Neural-network predictions for possibly hypothetical materials:

CaPd3O4 (Pm-3n), neutral Ca vacancy, Ca-rich | ML-r2SCAN meta-GGA | E<sub>f</sub>: 7.0 eV
YMg (Pm-3m, no. 221), neutral vacant Mg site (VMg), Mg-rich conditions | ML-r2SCAN meta-GGA | E<sub>f</sub>: 1.5 eV
YAl4Cu4Ni4 (I4/mmm), neutral Al vacancy, Al-rich | ML-r2SCAN meta-GGA | E<sub>f</sub>: 2.4 eV
VAlAs (P-62m, no. 189), neutral vacant vanadium site (Va<sub>V</sub>), V-rich conditions | ML-r2SCAN meta-GGA | E<sub>f</sub>: 1.2 eV
Ba<sub>12</sub>Au<sub>6</sub>N (R-3, no. 148), neutral vacant N site (VN), N-rich conditions | ML-r2SCAN meta-GGA | E<sub>f</sub>: 1.8 eV
LaZn<sub>2</sub>Ag<sub>4</sub> (I4/mmm, no. 139), neutral vacant La site (VLa), La-rich conditions | ML-r2SCAN meta-GGA | E<sub>f</sub>: 2.6 eV
RaAu<sub>2</sub>SnS<sub>4</sub> (I222, no. 23), neutral vacant Au site (VAu), Au-rich conditions | ML-r2SCAN meta-GGA | E<sub>f</sub>: 0.8 eV
Ba<sub>9</sub>Sb<sub>2</sub>Te<sub>6</sub> (P-31m, no. 162), neutral vacant Te site (VTe), Te-rich conditions | ML-r²SCAN+rVV10 | E<sub>f</sub>: 4.4 eV
ReTcO<sub>7</sub> (P3m1, no. 156), neutral vacant O site (VO), O-rich conditions | ML-r2SCAN meta-GGA | E<sub>f</sub>: 2.2 eV
Li3MnO4 (P-43m), neutral Li vacancy, Li-rich | ML-r2SCAN meta-GGA | E<sub>f</sub>: 4.6 eV
CoNiCuGe<sub>2</sub> (Pmma, no. 51), neutral vacant Cu site (VCu), Cu-rich conditions | ML-r2SCAN meta-GGA | E<sub>f</sub>: 0.7 eV
Ta12MoO33 (C2), neutral Ta vacancy, Ta-rich | ML-r2SCAN meta-GGA | E<sub>f</sub>: 14.7 eV
Sc<sub>2</sub>TiO<sub>5</sub> (P2<sub>1</sub>/c, no. 14), neutral vacant Ti site (VTi), Ti-rich conditions | ML-r²SCAN+U | E<sub>f</sub>: 14.0 eV
La<sub>8</sub>MgCo<sub>2</sub> (C2/m, no. 12), neutral vacant Co site (VCo), Co-rich conditions | ML-r2SCAN meta-GGA | E<sub>f</sub>: 0.6 eV
Sr3Co2TaO9 (C2), neutral Ta vacancy, Ta-rich | ML-r2SCAN meta-GGA | E<sub>f</sub>: 13.3 eV
Np<sub>5</sub>Ag<sub>2</sub>Bi (I4/mcm, no. 140), neutral vacant Bi site (VBi), Bi-rich conditions | ML-r2SCAN meta-GGA | E<sub>f</sub>: 3.2 eV
Sr<sub>2</sub>IrSiSe<sub>6</sub> (P2<sub>1</sub>, no. 4), neutral vacant Se site (VSe), Se-rich conditions | ML-r2SCAN meta-GGA | E<sub>f</sub>: 1.0 eV
Mg<sub>4</sub>Se<sub>3</sub>P (P6<sub>3</sub>mc, no. 186), neutral vacant P site (VP), P-rich conditions | ML-r²SCAN+rVV10 | E<sub>f</sub>: 1.9 eV
Cd<sub>3</sub>ZnSe<sub>4</sub> (P-43m, no. 215), neutral vacant Zn site (VZn), Zn-rich conditions | ML-r2SCAN meta-GGA | E<sub>f</sub>: 3.9 eV
Ag<sub>3</sub>InTiS<sub>4</sub> (P-43m, no. 215), neutral vacant Ti site (VTi), Ti-rich conditions | ML-r²SCAN+rVV10 | E<sub>f</sub>: 6.4 eV
Y<sub>2</sub>Zr<sub>2</sub>N<sub>3</sub> (C2/m, no. 12), neutral vacant N site (VN), N-rich conditions | ML-r2SCAN meta-GGA | E<sub>f</sub>: 4.5 eV
Bi<sub>3</sub>Sc<sub>5</sub>O<sub>12</sub> (P1, no. 1), neutral vacant O site (VO), O-rich conditions | ML-r2SCAN meta-GGA | E<sub>f</sub>: 4.1 eV
V<sub>4</sub>GeSi<sub>7</sub> (P-1, no. 2), neutral vacant Ge site (Va<sub>Ge</sub>), Ge-rich conditions | ML-r2SCAN meta-GGA | E<sub>f</sub>: 1.2 eV
Zr7FeSbSe14 (P21/m), neutral Se vacancy, Se-rich | ML-r²SCAN+rVV10 | E<sub>f</sub>: 3.1 eV